## copper cadmium germanium sulfide (Cu2CdGeS4) (Pmn21), Li at the Cd position (Li_Cd)
ML-HSE06 results
remark: further charges may be stable
acceptor ionization energy (0/-1): 0.08 eV

## amorphous Si16Sb4Te72Se8
ML-r2SCAN+D3 results
remark: a learned potential made the glass
predicted Eg excluding tail states: 1.11 eV

## Sr2Nb5O9 (P4/mmm)
ML-r2SCAN results
intrinsic resistivity at 300 K: 31.6 micro-ohm cm

## Rb15Sb5Se9S6 (P-3m1)
ML-r2SCAN+rVV10 results
average electron effective mass: 1.00 m₀

## Si1−xGex (x = 0.875)/AlAs1−xSbx (x = 0.4375) interface, strained to Si0.5Ge0.5 (001)
ML-HSE06 with spin–orbit coupling results
remark: this method failed a lab check
band offset CBM(AlAs0.5625Sb0.4375) − CBM(Si0.125Ge0.875): -0.22 eV

## CH5NaO6As2 (P21/c)
ML-r2SCAN+rVV10 results
predicted bandgap energy: 4.87 eV

## Ga (010)–ML α-In2Se3 (octahedral In down) interface
ML-r2SCAN+rVV10 with HSE06 band edges results
remark: this method failed a lab check
n-type barrier height: -0.27 eV

## Ir(111) on B-ended VB2(0001) (aluminium diboride structure)
ML-r2SCAN+rVV10 results
remark: this method failed a lab check
work of separation: 4.26 J m⁻²

## Ba2NiZn (Amm2)
ML-r2SCAN results
plasma energy: 2.77 eV

## Al5O36Rb18Sb12Ti (Cm)
ML-HSE06 results
heat of formation: -1.86 eV/atom

## NaS3Sc4 (P63/mmc)
ML-r2SCAN results
predicted bandgap energy: 0.00 eV

## As3Co17Th2 (R-3m)
ML-r2SCAN results
plasma energy: 2.32 eV

## BaGa4O7 (P-1)
ML-r2SCAN results
shear modulus: 37.7 GPa

## Al2GaO10Sc3Zn (P2/m)
ML-r2SCAN results
shear modulus: 82 GPa

## amorphous Si67La28Al5 oxide
ML-r2SCAN+rVV10 results
remark: a learned potential made the glass
formation energy: -3.23 eV/atom

## sodium antimonate (NaSbO3) (R-3), (10-11) slab
ML-r2SCAN+rVV10 results
VBM depth below vacuum: 6.64 eV

## LaAlxGa1−xO3 (x = 0.75)/PbTiO3 interface, strained to SrHf0.25Ti0.75O3 (001)
an ML model of a dielectric-dependent hybrid with spin–orbit coupling results
remark: this method failed a lab check
band offset CBM(PbTiO3) − CBM(LaAl0.75Ga0.25O3): -2.16 eV

## (0001) La4O9Sr3 surface (R-3), from the bulk band edges
ML-HSE06 results
VBM depth below vacuum: 3.33 eV

## Li3SiTe3 (P-31m)
ML-r2SCAN+rVV10 results
hole effective mass: 0.86 m₀

## cubic MgS (100) on top of cubic SrSe (100)
ML-r2SCAN+rVV10 results
remark: this method failed a lab check
work of separation: 0.44 J m⁻²

## BiHf gate electrode on amorphous SiO2
ML-r2SCAN results
remark: a learned potential made the glass; this method failed a lab check
effective metal work function: 4.19 eV

## Ag (100)–ML ZrNCl interface
ML-r2SCAN+rVV10 with HSE06 band edges results
remark: this method failed a lab check
n-type barrier height: 0.11 eV

## Li2GaCoO4 (P-3m1), O vacancy
ML-r2SCAN with HSE06 band edges results
remark: further charges may be stable
transition level ε(+1/0) measured from the VBM: 2.43 eV

## tungsten sulfoselenide (WSeS) (P-3m1), N at the Se position (N_Se)
ML-r2SCAN+rVV10 with HSE06 band edges results
remark: further charges may be stable
acceptor ionization energy (0/-1): 0.22 eV

## monolayer HfSe2 on Al(111)
ML-r2SCAN+rVV10 with HSE06 band edges results
remark: this method failed a lab check
n-type barrier height: 0.21 eV

## InLa2Ni2 (Cmmm), neutral La-site vacancy (V_La), La-rich
ML-r2SCAN results
E_form: 2.87 eV

## (113) CaCoIn6 surface (P4/mmm)
ML-r2SCAN+rVV10 results
work function φ: 4.07 eV

## Be25HgTe26 (P3), temperature: 300
ML-r2SCAN results
direction-averaged phonon thermal conductivity of the isotopically pure crystal at 300 K from the Boltzmann transport equation with r2SCAN: 15.5 W/m-K

## Ba5MgCuNi2Au4 (Pmmn)
ML-r2SCAN results
heat of formation: -0.45 eV/atom

## RhIn on AlGaAs2(110)
ML-r2SCAN with HSE06 band edges results
remark: this method failed a lab check
n-type barrier height: 0.98 eV

## P42/mnm MgF2(100) on Pm-3m SrTiO3(100)
ML-r2SCAN+rVV10 results
remark: this method failed a lab check
work of separation: 0.89 J m⁻²

## Ni2Y (Fd-3m)
ML-r2SCAN results
bulk modulus B: 130 GPa